La₄RuZn (P4/mmm, #123) was studied in ML-r2SCAN, where its formation energy equals -0.21 eV per atom. The (211) surface plane of Li₂CeCl₆ (P4₂/mnm, #136) was studied in ML-r2SCAN+rVV10, where its ionization potential equals 7.92 eV. W3Y on amorphous HfO2 was studied in ML-r2SCAN (remark: a learned potential made the glass), where its unrelaxed work of separation equals 3.24 J/m². Within ML-r2SCAN, the (011̄1) surface plane of InMg₂SbO₆ (P3, #143) is found to have a surface energy of 1.55 J/m².